Estimated by a model fitted to DFT

At the ML-r2SCAN+rVV10 level, P21212 Pd7Se4(110) on P-3m1 MgAl2C2(10-11) (remark: this method failed a lab check: work of separation) shows a work of separation per unit area of 1.9 J/m^2.
At the ML-r2SCAN+rVV10 level, R-3m KErS2(0001) on P-6m2 InSe(0001) shows a work of separation per unit area of 0.24 J/m^2.
According to ML-r2SCAN+rVV10, orthorhombic BaTiO$_3$(100) on an InGaAs$_2$(100) [zincblende (110)] substrate has a work of separation per unit area of 0.67 J/m^2.
According to ML-r2SCAN+rVV10, PdCoO$_2$(01-15) on a GaSb(110) substrate (remark: this method failed a lab check: work of separation) has a work of separation per unit area of 1.81 J/m^2.